At the ML-HSE06 level, Na$_3$BiO$_3$ [P2$_1$3, No. 198] shows a predicted band gap of 4.21 eV.

According to ML-HSE06, CsTlI2 [C2/m] has a predicted band gap of 3.72 eV.